Rough figures, taken from calculations and perturbed at random

SnO2 in P42/mnm, vacancy-assisted Nb on Sn sites (with V_Sn) in the -3 charge state, rutile / approximate r2SCAN / migration barrier (along [0 0 1]): 3.79 eV
bixbyite Sc2O3, C_int, q = -2 / approximate r2SCAN / migration enthalpy (in all three dimensions): 1.76 eV
β-Ga2O3, V_O defect paired with the Ca_Ga substitutional defect at nearest-neighbour distance / approximate HSE06 / binding energy (attraction positive) for Ca_Ga(-1) + v_O(+2) → Ca_Ga–v_O(+1): 1.13 eV
wurtzite AlN, Sc on Al's site / approximate HSE06 (remark: at or just beyond a band edge in HSE06) / transition level below conduction band (0/-1): 0.23 eV
4H-SiC in P63mc, V_C defect directly beside a single S atom replacing C / approximate HSE06 / binding energy (positive if they attract) (between neutral defects): 3.15 eV
Si in Fd-3m, interstitial Ag diffusion, diamond-cubic, charge +1 / approximate HSE06 / energy barrier for diffusion (excluding formation) (in all three dimensions): 0.28 eV
monoclinic HfO2 in P21/c, La_Hf-Lu_Hf complex / approximate HSE06 (remark: the host may rearrange around La_Hf–Lu_Hf(0)) / transition level for 0/-2 relative to the VBM: 1.21 eV
Si2N2O, +1 state of Cu interstitial, orthorhombic / approximate r2SCAN / activation energy for migration (along [0 0 1]): 0.26 eV